Estimated by a model fitted to DFT

the tetragonal Ni3P(110)/cubic Xe(111) interface was studied in ML-r²SCAN+rVV10 (remark: this method failed a lab check: work of separation), where its work of separation equals 0.26 J/m². Within ML-r²SCAN+rVV10, the cubic YB12(111)/fcc Cu(111) interface is found to have a work of separation of 4.05 J/m². the hexagonal Nb2AlC(10-10)/orthorhombic W2C(101) interface was studied in ML-r²SCAN+rVV10, where its work of separation equals 4.19 J/m². Within ML-r²SCAN+rVV10, the Pu2C3-type Y2C3(110)/tetragonal KInTe2(110) interface (remark: this method failed a lab check: work of separation) is found to have a work of separation of 1.79 J/m². Within ML-r²SCAN+rVV10, the L12 HfIr3(100)/emplectite BiCuS2(001) interface (remark: this method failed a lab check: work of separation) is found to have a work of separation of 2.57 J/m². P6/mmm TaB2(0001) on R-3m RbSmO2(10-14) was studied in ML-r²SCAN+rVV10 (remark: this method failed a lab check: work of separation), where its work of separation equals 1.31 J/m². Within ML-r²SCAN+rVV10, the WC-type MoP(0001)/orthorhombic SrSnO3(001) interface (remark: this method failed a lab check: work of separation) is found to have a work of separation of 3.15 J/m². Pm-3m Ti3AlN(100) on P6222 TaGe2(0001) was studied in ML-r²SCAN+rVV10, where its work of separation equals 3.39 J/m². the cubic Pd3Sn(111)/hexagonal BeO(0001)B interface was studied in ML-r²SCAN+rVV10 (remark: this method failed a lab check: work of separation), where its work of separation equals 1.33 J/m². the C40 TaGe2(10-10)/rhombohedral NiS(11-20) interface was studied in ML-r²SCAN+rVV10, where its work of separation equals 2.16 J/m². Within ML-r²SCAN+rVV10, the cubic MgAl2O4(110)/zinc-blende BeTe(110) interface is found to have a work of separation of 1.43 J/m². Within ML-r²SCAN+rVV10, the tetragonal TiAl3(101)/wurtz-stannite Cu2ZnSiS4(010) interface (remark: this method failed a lab check: work of separation) is found to have a work of separation of 1.5 J/m². the orthorhombic PdSi(011)/tetragonal BaWO4(101) interface was studied in ML-r²SCAN+rVV10 (remark: this method failed a lab check: work of separation), where its work of separation equals 0.76 J/m². Within ML-r²SCAN+rVV10, the cubic BAs(111)B/trigonal TiS2(0001) interface is found to have a work of separation of 0.86 J/m². Within ML-r²SCAN+rVV10, the cubic TiNiSn(100)/zinc-blende BeTe(110) interface is found to have a work of separation of 1.01 J/m². Within ML-r²SCAN+rVV10, P63/mmc Mg(0001) on P63/mmc Nb2GaC(0001) is found to have a work of separation of 3.29 J/m². the fcc Cu(111)/tetragonal WSi2(001) interface was studied in ML-r²SCAN+rVV10, where its work of separation equals 3.42 J/m². the ε-GaSe(0001)/rhombohedral AgScO2(01-12) interface was studied in ML-r²SCAN+rVV10, where its work of separation equals 0.41 J/m². the cubic Li3Sb(100)/rock-salt LiF(100) interface was studied in ML-r²SCAN+rVV10, where its work of separation equals 0.53 J/m². Within ML-r²SCAN+rVV10, F-43m AlP(110) on Cmcm Ca3VN3(001) is found to have a work of separation of 1.56 J/m². the tetragonal NdOBr(001)/cubic BaZrO3(110) interface was studied in ML-r²SCAN+rVV10, where its work of separation equals 0.47 J/m². Within ML-r²SCAN+rVV10, the 4H SiC(0001)B/hexagonal K3Sb(0001) interface is found to have a work of separation of 1.82 J/m². Fm-3m Co2MnGa(110) on Cc Cu2GeSe3(010) was studied in ML-r²SCAN+rVV10 (remark: this method failed a lab check: work of separation), where its work of separation equals 2.04 J/m². Pbam Ru5Si3(110) on I4/mcm AgAuF4(110) was studied in ML-r²SCAN+rVV10 (remark: this method failed a lab check: work of separation), where its work of separation equals 2.01 J/m². Within ML-r²SCAN+rVV10, the fcc Al(100)/tetragonal Pb2ZrTiO6(100) [perovskite (110)] interface (remark: this method failed a lab check: work of separation) is found to have a work of separation of 1.82 J/m². Within ML-r²SCAN+rVV10, the hexagonal Ti(10-10)/orthorhombic HfSi2(010) interface is found to have a work of separation of 4.79 J/m². R-3m Ti5Al2C3(0001) on Fm-3m ThN(100) was studied in ML-r²SCAN+rVV10, where its work of separation equals 2.28 J/m². Within ML-r²SCAN+rVV10, Fm-3m ThN(111) on P-3m1 La2O2Se(0001) (remark: this method failed a lab check: work of separation) is found to have a work of separation of 1.33 J/m². Pm-3m Cu3Au(100) on I4/mmm Dy2O2Te(102) was studied in ML-r²SCAN+rVV10 (remark: this method failed a lab check: work of separation), where its work of separation equals 1.36 J/m². Pm-3m TiRu(111) on P6/mmm TiB2(0001) was studied in ML-r²SCAN+rVV10, where its work of separation equals 5.23 J/m². a Pb(001)/rhombohedral trifluoride-type AlF3(11−20) stack was studied in ML-r²SCAN+rVV10 (remark: this method failed a lab check: a work of adhesion's change between two substrates), where its work of separation equals 0.27 J/m². Within ML-r²SCAN+rVV10, the hexagonal perovskite Ba5Ta4O15(0001)/layered LiNbO2(0001) interface is found to have a work of separation of 1.82 J/m².